Estimates, from a fitted model

Columns: ML-estimated Debye temperature [K]; ML-estimated thermal conductivity [W/(m K)]; ML-estimated formation enthalpy [eV/atom]; ML-estimated bulk modulus B [GPa]
intermetallic Y5Cu4Pt2 is 230, 12.3, -0.64, 88
GePd2Lu is 237, 9.9, -0.93, 134
Mn2.15Rh0.5Ir4.5Sn2 is 257, 19.1, -0.35, 220
ScBRu is 474, 20.9, -0.75, 193
As1.4S0.04Se0.46Zr is 354, 3.46, -1.11, 114
copper strontium antimonide (Cu4Sr3Sb4) is 265, 2.66, -0.59, 56
sodium tin antimonide (NaSn2Sb2) is 171, 5.4, -0.20, 34.3
nickel osmium oxide (Ni2Os2O7) is 469, 9.1, -1.18, 207
calcium arsenide (Ca2As) is 319, 2.51, -1.09, 48.7
intermetallic Nb0.8Hf0.2 is 227, 20.9, -0.06, 153
aluminum vanadium carbide (Al4V2C) is 637, 8.7, -0.31, 142
calcium platinum nickel silicide (Ca2Pt0.3Ni0.7Si3) (space group P6/mmm) is 421, 15.3, -0.62, 73
CdH4SeO5 is 291, 1.22, -1.06, 32.8
cesium ruthenium cobalt arsenide (CsRu1.9Co0.1As2) (space group I4/mmm) is 214, 5.7, -0.47, 45.0
BaHo2Mo6Pt3O28 is 296, 2.17, -2.05, 67
intermetallic Fe3PdTi4 is 381, 16.7, -0.36, 162
gold sulfide (AuS) is 143, 4.08, -0.04, 34.7
yttrium iridium germanide (YIr3Ge7) is 340, 2.79, -0.51, 158
aluminum silicide (Al0.03Si0.97) is 590, 38.4, -0.02, 91
B4N is 1400, 95, -0.45, 213
Pr2Ag3Ge5 is 294, 12.6, -0.48, 86
YbEr2Cd6P12Ru4 is 304, 2.58, -0.62, 104
EuSnO3 is 454, 4.89, -2.64, 167
Mg(Sb2B3)2 is 427, 15.4, 0.05, 95
Ga0.7Si0.3 is 339, 17.5, -0.02, 69
Cs3N is 86.5, 0.77, -0.11, 10.3
Te(WO4)2 is 285, 1.96, -1.87, 56
niobium indium zinc carbide (Nb2In0.3Zn0.7C) (space group P63/mmc) is 434, 14.7, -0.48, 176
SrAl2Pt is 276, 24.2, -0.83, 72
intermetallic VPt2Sn is 186, 7.5, -0.47, 181
CrSeCl (space group Pmmn) is 244, 5.1, -1.04, 20.6
RbP(HS2)2 is 194, 1.07, -0.61, 12.8